Values estimated by a neural network for materials that may not exist (not first-principles results):

Crystal	Space group	Method	Largest longitudinal piezoelectric voltage constant [mV m/N]
Cs8TeSe3	Pm	ML-r2SCAN+rVV10 and r2SCAN	113
CuBi2PdO6	R3	ML-r2SCAN	91